Estimated by a model fitted to DFT

o-HfO₂ in Pca2₁, Oᵢ-Na_Hf pair / surrogate HSE06 / binding energy for Na_Hf (q = -1) + Oᵢ (q = +2) -> (Na_Hf–Oᵢ) (q = +1) (energy cost of separating the pair) 2 eV